Estimated by a model fitted to DFT

4H-SiC (P63mc), Si monovacancy next to the Sb_C substitutional defect by ML-estimated HSE06 (remark: shallow levels aren't counted) => +1/0 charge-state transition energy above the VBM 0.98 eV
diamond cubic Si (Fd-3m), interstitial Li next to interstitial N by ML-estimated HSE06 (remark: shallow levels aren't counted) => location of ε(+1/0) above the valence band edge 0.17 eV
monoclinic HfO2 (P21/c), single Sn atom replacing Hf immediately neighbouring the C interstitial by estimated HSE06 (remark: shallow levels aren't counted) => thermodynamic charge transition level (-2/-4) from the valence band 4.9 eV
HfZrO4 (Pc), Sr_Zr-Zn_Zr complex, an ordered alloy by surrogate HSE06 (remark: shallow levels aren't counted) => transition level above valence band (-1/-2) 1.28 eV
α-quartz SiO2, Be on Si's site next to P on Si's site by ML-estimated HSE06 (remark: shallow levels aren't counted) => transition level above valence band (+1/0) 1.08 eV